Surrogate-model predictions for possibly hypothetical materials.

compound; theory; remark; barrier height Φ_Bn [eV]
AlGaN2 (10-10) covered by Zr3Cu4Si2; ML-r2SCAN with HSE06 band edges; this method failed a lab check; 1.60
InAs (100) covered by Ti3Pt5; ML-r2SCAN with HSE06 band edges; this method failed a lab check; -0.34
diamond (111) covered by ZrGa; ML-r2SCAN with HSE06 band edges; this method failed a lab check; 4.02
ZnO (10-10) covered by PdSn3; ML-r2SCAN with HSE06 band edges; this method failed a lab check; -0.03
CdSe (000-1) covered by CoSi; ML-r2SCAN with HSE06 band edges; this method failed a lab check; 0.10
Si (100) covered by CrSi, with Er segregation; ML-r2SCAN with HSE06 band edges; "this method failed a lab check; 4f levels left out"; 0.38
AlN (0001) covered by ErAs; ML-r2SCAN with HSE06 band edges; "this method failed a lab check; 4f levels left out"; 2.53
Si (110) covered by VNi2, with Hf segregation; ML-r2SCAN with HSE06 band edges; this method failed a lab check; 0.46
Ge (100) covered by AuSn; ML-r2SCAN with HSE06 band edges; this method failed a lab check; 0.65
c-BN (001) covered by NiSb; ML-r2SCAN with HSE06 band edges; this method failed a lab check; 3.32
YIn3 on Si(001), with segregated Al; ML-r2SCAN with HSE06 band edges; this method failed a lab check; 0.25
Ge (110) covered by YAu; ML-r2SCAN with HSE06 band edges; this method failed a lab check; 0.48